# Neural-network predictions for materials that may not exist (not simulated directly)

Calculations on the (10$\bar{1}$4) surface plane of rhombohedral Ga$_{2}$H$_{8}$KLi (R$\bar{3}$) with ML-DFT-r2SCAN yield an ionization energy of 6.99 eV. With ML-r2SCAN+rVV10, we obtain for the (0001) surface of AgCu3S2 (R-3m) an ionization energy of 5.17 eV.